C4H6CdN8S2 (I-42d) was studied in ML-r2SCAN+rVV10, where its predicted direct band gap with SOC equals 3.95 eV.
Cs3InGa8 (I-4m2) was studied in ML-HSE06, where its predicted direct band gap with SOC equals 0.64 eV.
K3TeI (P21/m) was studied in ML-r2SCAN+rVV10, where its predicted direct band gap with SOC equals 2.20 eV.
Within ML-r2SCAN, NaHg2O2Cl (P6222) is found to have a predicted direct band gap with SOC of 2.27 eV.
Within ML-HSE06, GeBN2Cl (P21) is found to have a predicted direct band gap with SOC of 5.09 eV.
Within ML-HSE06, K2GeSe3O12 (Pc) is found to have a predicted direct band gap with SOC of 4.60 eV.
CsHfTlSO2 (P3m1) was studied in ML-r2SCAN, where its predicted direct band gap with SOC equals 2.78 eV.
In4SnS7 (P4mm) was studied in ML-HSE06, where its predicted direct band gap with SOC equals 2.67 eV.
Tl2BeSnSe4 (I-42m) was studied in ML-r2SCAN+rVV10, where its predicted direct band gap with SOC equals 0.61 eV.
Within ML-GW (G0W0 from r2SCAN), Li(NH3)Cl (Cmc21) is found to have a predicted direct band gap with SOC of 8.23 eV.
YP2S (P21/m) was studied in ML-r2SCAN+rVV10, where its predicted direct band gap with SOC equals 0.67 eV.
Cs2MgCdP2 (P-4m2) was studied in ML-HSE06, where its predicted direct band gap with SOC equals 1.44 eV.
Within ML-GW (G0W0 from r2SCAN), Na2HfMoO6 (P21/c) is found to have a predicted direct band gap with SOC of 3.62 eV.
Within ML-r2SCAN+rVV10, Tl2PdF2Cl2 (Cmmm) is found to have a predicted direct band gap with SOC of 1.39 eV.
GaFeNiHgCl8 (P-1) was studied in ML-HSE06, where its predicted direct band gap with SOC equals 2.36 eV.
Tl2Ag2TiTe4 (P42/mcm) was studied in ML-GW (G0W0 from r2SCAN), where its predicted direct band gap with SOC equals 1.53 eV.